{"compound": "caesium tungstate", "space_group": "P3m1", "method": "ML-r2SCAN", "hole eff. mass [m0]": 10.9}
{"compound": "Li2Ta2SeS3", "space_group": "P3m1", "method": "ML-r2SCAN", "hole eff. mass [m0]": 0.61}
{"compound": "Cs2NaTlCl4", "space_group": "P2/m", "method": "ML-r2SCAN+rVV10", "hole eff. mass [m0]": 2.04}
{"compound": "C2H6N4NaO4Nb", "space_group": "C2/c", "method": "ML-r2SCAN+rVV10", "hole eff. mass [m0]": 8.3}
{"compound": "RbCu(SO4)2", "space_group": "P-1", "method": "ML-r2SCAN", "hole eff. mass [m0]": 6.5}
{"compound": "B11H11ClN2Ge2S", "space_group": "P-1", "method": "ML-r2SCAN+rVV10", "hole eff. mass [m0]": 6.4}
{"compound": "BaSr3Sn2", "space_group": "Pmc2_1", "method": "ML-r2SCAN", "hole eff. mass [m0]": 0.54}
{"compound": "RbHgAuS2", "space_group": "P2/c", "method": "ML-r2SCAN+rVV10", "hole eff. mass [m0]": 0.91}
{"compound": "C18H42N4O4", "space_group": "P-1", "method": "ML-r2SCAN", "hole eff. mass [m0]": 14.4}
{"compound": "Cs2RbK2CuSb2", "space_group": "R-3m", "method": "ML-r2SCAN+rVV10", "hole eff. mass [m0]": 1.91}
{"compound": "InMnS2I", "space_group": "C2/m", "method": "ML-r2SCAN", "hole eff. mass [m0]": 1.69}
{"compound": "AlIn2BiSe2S4", "space_group": "Pm", "method": "ML-r2SCAN+rVV10", "hole eff. mass [m0]": 1.16}